Surrogate-model predictions for possibly hypothetical materials

ML-r2SCAN, with HSE06's ε∞ run on C11H19NO (P21) finished: static permittivity = 3.6